Learned estimates of DFT results for possibly hypothetical materials (not first-principles results)

[ML-r2SCAN+U and HSE06] Ba5Y8Ni4O21 (space group I4/m): reflectance below the gap = 0.116
[ML-DFT (r2SCAN)] Na2Ba6Si4O15 (space group P2_1/c): reflectance below the gap = 0.076
[ML-hybrid DFT (HSE06)] BiSnVO6 (space group P-31c): reflectance below the gap = 0.177
[ML-hybrid DFT (HSE06)] K2Na2Li4AgSb3 (space group F-43m): reflectance below the gap = 0.221
[ML-hybrid DFT (HSE06)] BaAg2GeSeTe3 (space group Cm): reflectance below the gap = 0.234
[ML-r2SCAN+U and HSE06] RhAlF6 (space group R-3): reflectance below the gap = 0.0501
[ML-hybrid DFT (HSE06)] CaMg5P4 (space group P-3m1): reflectance below the gap = 0.211
[ML-hybrid DFT (HSE06)] LaSm2Bi6Cl3O12 (space group P4/mmm): reflectance below the gap = 0.144